Values estimated by a neural network for real and hypothetical materials (not calculations):

Calculations on ZrFeAgPb2SeO10 (space group P1) with ML-HSE06 hybrid DFT yield an estimated Eg of 2.69 eV.

Calculations on GaWF5 (space group No. 15) with ML-HSE06 hybrid DFT yield an estimated Eg of 2.65 eV.